Task: estimate the ML-r2SCAN meta-GGA result for Ba2CO18Si6Ti (space group Pc).
Answer: intensity of the strongest IR band 3308 km/mol

Task: estimate the ML-r2SCAN+rVV10 and r2SCAN result for OSSi (space group Ima2).
Answer: intensity of the strongest IR band 1015 km/mol

Q: What does ML-r2SCAN+U and PBEsol+U give for K2Pd3S6U (space group Fmmm)?
A: The intensity of the strongest IR band is 420 km/mol.

Q: What does ML-r2SCAN+rVV10 and r2SCAN give for AgO5TeV (space group P21/c)?
A: The intensity of the strongest IR band is 1412 km/mol.